Estimates, from a fitted model

For each compound: ML-estimated band gap [eV]; ML-estimated enthalpy of formation [eV atom⁻¹]
BiPFeO4Br 2.3 -1.8
Cd0.2Ga0.8Sb0.54Te0.46 1.0 -0.34
GaPr4SbO9 3.7 -3.1
Be2ScO3F 6.6 -3.5
GeH12C6Se2Au2 2.5 0.02
K1.8Rb0.2FeI4 2.4 -1.1
RbZn4Bi5S12 1.5 -0.62
Sn2La2Se7 0.9 -1.3